Formula & Symmetry & System & Method & Result \\
\hline
phosphorus pentoxide & R3c, #161 & - & ML-r²SCAN+rVV10, averaged at 300 K & mean hole mass 7 mₑ \\
Ba$_{3}$Mn$_{3}$O$_{5}$ & P$\bar{1}$, #2 & - & ML-DFT-r2SCAN & hole mass 6 m_e \\
tin(IV) fluoride & Cmmm, #65 & - & ML-r²SCAN+rVV10 & hole mass 4 m_e \\
RbGaP2S6 & I-42m & - & ML-r²SCAN+rVV10 & hole mass 2.7 m_e \\
HfTa$_{2}$O$_{7}$ & Ima2, #46 & - & ML-DFT-r2SCAN & hole mass 3.1 m_e \\
Sr$_{5}$Mg$_{5}$Se$_{2}$S$_{3}$O$_{5}$ & C2, #5 & - & ML-DFT-r2SCAN & hole mass 1.3 m_e \\
C$_{11}$H$_{8}$AgClSb$_{3}$S & P$\bar{1}$, #2 & - & ML-r²SCAN+rVV10 & hole mass 2.4 m_e \\
Ca$_{4}$AuSb$_{3}$ & P2$_{1}$2$_{1}$2$_{1}$, #19 & - & ML-DFT-r2SCAN & hole mass 0.5 m_e \\
KZr$_{2}$N$_{3}$ & P4$_{2}$/m, #84 & - & ML-DFT-r2SCAN & hole mass 1.0 m_e \\
CH5BrN6 & P21/c & - & ML-r²SCAN+rVV10 & hole mass 8 m_e \\
Rb$_{2}$VOF$_{5}$ & I4mm, #107 & - & ML-DFT-r2SCAN & hole mass 16 m_e \\
BaLaNbO5 & P212121 & - & ML-DFT-r2SCAN & hole mass 6 m_e \\
C$_{13}$H$_{14}$BrNO$_{3}$ & C2, #5 & - & ML-r²SCAN+rVV10 & hole mass 9 m_e \\
KSeO3 & C2/m & - & ML-r²SCAN+rVV10 & hole mass 2.9 m_e \\
Na6EuU3Pb2S12 & P-1 & - & ML-r²SCAN+rVV10 & hole mass 7 m_e \\
Be4SnTe5 & I4 & - & ML-r²SCAN+rVV10 & hole mass 0.4 m_e \\
Sm$_{2}$MgO$_{4}$ & Pbam, #55 & - & ML-DFT-r2SCAN & hole mass 2.3 m_e \\
Li$_{3}$Be$_{2}$Sn$_{3}$H$_{2}$Se$_{7}$ & I$\bar{4}$2d, #122 & - & ML-HSE06+SOC & hole mass 0.9 m_e \\
Rb$_{4}$SiSe$_{4}$ & P4$_{2}$/nmc, #137 & - & ML-r²SCAN+rVV10 & hole mass 5 m_e \\
CaMg$_{2}$S$_{3}$ & P6$_{3}$/mmc, #194 & carriers: holes & ML-HSE06 with spin-orbit coupling where it matters, averaged at 300 K, over all directions & mean hole mass in HSE06 0.9 mₑ \\
KBi$_{5}$Nb$_{4}$O$_{18}$ & Cm, #8 & - & ML-r²SCAN+rVV10 & hole mass 4 m_e \\
CrAl$_{18}$Y$_{9}$Ca$_{3}$SiO$_{48}$ & P1 & - & ML-r²SCAN+U & hole mass 14 m_e \\
CaCu$_{4}$Sn$_{2}$Te$_{3}$S$_{2}$ & Immm, #71 & - & ML-r²SCAN+rVV10 & hole mass 0.31 m_e \\
Na$_{2}$Cu$_{2}$P$_{4}$O$_{11}$·2H$_{2}$O & P$\bar{1}$, #2 & - & ML-DFT-r2SCAN & hole mass 21 m_e \\